In$_{0.25}$Al$_{0.25}$Ga$_{0.5}$As–Al$_{0.3125}$Ga$_{0.6875}$As$_{0.4375}$Sb$_{0.5625}$ heterointerface, pseudomorphic on In$_{0.5}$Ga$_{0.5}$As(110) by ML-HSE06 with spin–orbit coupling (remark: this method failed a lab check) => hole barrier from the first layer into the second -0.41 eV
ZnTe (zinc telluride) in P6$_{3}$mc, (11-22)-oriented surface by ML-r2SCAN+rVV10 => ionization potential 5.34 eV
Re-doped Cu at 900 K by ML-DFT-r2SCAN => free energy of segregation to grain boundaries -0.26 eV
Fm-3m Co(111) on F-43m GaP(110) by ML-r2SCAN+rVV10 with HSE06 band edges (remark: this method failed a lab check) => electron barrier 1.00 eV
SrMn$_{3}$Au$_{2}$ in P6/mmm by ML-DFT-r2SCAN => plasma frequency 3.24 eV
amorphous Zr$_{0.47}$Hf$_{0.24}$Ta$_{0.18}$Ti$_{0.11}$O$_{x}$ by ML-r2SCAN with HSE06's shift (remark: a learned potential made the glass; this method failed a lab check) => estimated Tauc gap 4.54 eV
CdSe–Hg$_{0.125}$Zn$_{0.875}$Se$_{0.1875}$Te$_{0.8125}$ heterointerface, pseudomorphic on ZnTe(001) by ML-HSE06 with spin–orbit coupling (remark: this method failed a lab check) => electron barrier from the first layer into the second 0.87 eV
IrW gate on amorphous HfSiO$_{4}$ by ML-DFT-r2SCAN (remark: a learned potential made the glass; this method failed a lab check) => effective work function 4.58 eV
CaSn3Te4 in Pm-3m by ML-r2SCAN+rVV10 => mean lattice thermal conductivity with one isotope of each element at 300 K by the Boltzmann equation in r2SCAN 1.83 W/(m K)
C$_{6}$H$_{8}$CoO$_{4}$ in C2/c by ML-r2SCAN+rVV10 and HSE06 => electronic permittivity 2.69
GaN(000-1) covered by Hf$_{5}$Ga$_{3}$ by ML-DFT-r2SCAN => interface energy -0.38 J/m²
amorphous Sc-Al-O-N (cation ratio Sc:Al = 68:32, N/(N+O) = 0.16) by an ML model of a learned potential => density 3.63 g/cm³